Machine-learning estimates, not calculations

At the estimated r2SCAN+rVV10 level, a hexagonal ScTe (101̄1)/B2 LiTl (110) stack shows a work per unit area to separate the interface into two free surfaces of 1.04 J/m².
According to estimated r2SCAN+rVV10, a hexagonal Hf (0001)/6H SiC (0001)B stack (remark: this method failed a lab check: work of separation) has a work per unit area to separate the interface into two free surfaces of 5.94 J/m².